| Crystal | Space group | Method | Result |
|---|---|---|---|
| La2In4Si3P | P4mm | ML-r2SCAN | unscreened plasma energy (minimum over polarisation directions) 2.8 eV |
| Pt3Ga2 | P6_3/mmc | ML-r2SCAN | R(550 nm) 56 % |
| TiV2Cr3B4 | Amm2 | ML-r2SCAN | T_vis of a 10 nm film 17 % |
| UZrC2 | R-3m | ML-PBEsol | E 297 GPa |